Output of a DFT surrogate for possibly hypothetical materials:

RbBa₂GaS₄ in I4̄2m, evaluated at temperature T = 300 K by ML-r²SCAN => off-diagonal contribution to lattice thermal conductivity in percent 12.8
Ca5B4TeO14 in P4/mnc, at 300 K by ML-r²SCAN => off-diagonal contribution to lattice thermal conductivity in percent 45.7